Machine-learning estimates for possibly hypothetical materials (not simulated directly).

Q: What does ML-HSE06 give for the strontium vanadium chloride Sr₂VCl₆ (C2/m)?
A: The estimated energy band gap is 4.26 eV.

Q: What does ML-HSE06 give for Y₆In₂Cu₃Si₄Ge₂S (Cmmm)?
A: The estimated energy band gap is 0.00 eV.

Q: What does ML-r²SCAN+rVV10 give for the cesium lanthanum selenide CsLaSe₄ (P4/nbm) (remark: without LO-TO splitting)?
A: The highest phonon wavenumber at q = 0 (without LO–TO splitting) is 260 cm-1.

Q: What does ML-r²SCAN+rVV10 with HSE06 band edges give for the tetragonal CuAlSe₂(110)/rhombohedral B(10-11) heterojunction?
A: The valence band offset (CuAlSe₂ relative to B) is -0.99 eV.

Task: estimate the ML-HSE06 on a learned potential's paths result for Sr migration by the vacancy mechanism in Sr3La(SiN2)2F5 (Cm) (charge: 2, path: the easiest).
Answer: diffusion barrier 1.10 eV

Task: estimate the ML-r²SCAN result for a V₃Rh contact to 4H-SiC(000-1).
Answer: γ_int 1.74 J/m2

Task: estimate the ML-r²SCAN result for Mn in the Ag matrix (T = 400 K).
Answer: GB segregation free energy -0.02 eV

Task: estimate the ML-r²SCAN result for the potassium cadmium fluoride K₂CdF₄ (Pbam).
Answer: mh* 7.3 m0